Surrogate-model predictions

{"formula": "PdHg(101) [P4/mmm] covered by Co(10-11) [P63/mmc]", "xc": "ML-estimated r2SCAN+rVV10", "work of separation W_sep [J m⁻²]": 2.71}
{"formula": "Pb(111) on LaInO3(001)", "xc": "ML-estimated r2SCAN+rVV10", "remark": "this method failed a lab check: a work of adhesion's change between two substrates", "work of separation W_sep [J m⁻²]": 0.73}
{"formula": "Pm-3m Ti3AlC(100) on I-42d MgGeP2(110)", "xc": "ML-estimated r2SCAN+rVV10", "remark": "this method failed a lab check: work of separation", "work of separation W_sep [J m⁻²]": 2.69}
{"formula": "Ti2GaC(0001) [P63/mmc] covered by Nb3Te(110) [Pm-3n]", "xc": "ML-estimated r2SCAN+rVV10", "work of separation W_sep [J m⁻²]": 3.94}
{"formula": "Na3OCl(100) [Pm-3m] covered by KLaS2(10-14) [R-3m]", "xc": "ML-estimated r2SCAN+rVV10", "work of separation W_sep [J m⁻²]": 1.41}
{"formula": "Fm-3m ErSb(100) on Fm-3m Co(100)", "xc": "ML-estimated r2SCAN+rVV10", "work of separation W_sep [J m⁻²]": 2.32}
{"formula": "Pnma MoGe2(101) on I4/mmm TiAl3(101)", "xc": "ML-estimated r2SCAN+rVV10", "work of separation W_sep [J m⁻²]": 3.02}
{"formula": "AuSn(10-10) [P63/mmc] covered by W(111) [Im-3m]", "xc": "ML-estimated r2SCAN+rVV10", "work of separation W_sep [J m⁻²]": 3.11}
{"formula": "CuPd(110) on Na2O(111) (antifluorite structure)", "xc": "ML-estimated r2SCAN+rVV10", "remark": "this method failed a lab check: a work of adhesion's change between two substrates", "work of separation W_sep [J m⁻²]": 0.7}
{"formula": "AlB2(10-12) [P6/mmm] covered by CuSe2(001) [Pnnm]", "xc": "ML-estimated r2SCAN+rVV10", "work of separation W_sep [J m⁻²]": 2.16}
{"formula": "Pd3Sn(111) [Pm-3m] covered by TiAl(101) [P4/mmm]", "xc": "ML-estimated r2SCAN+rVV10", "work of separation W_sep [J m⁻²]": 3.85}
{"formula": "Y2C3(110) [I-43d] covered by Zr5Ge3(10-10) [P63/mcm]", "xc": "ML-estimated r2SCAN+rVV10", "work of separation W_sep [J m⁻²]": 2.77}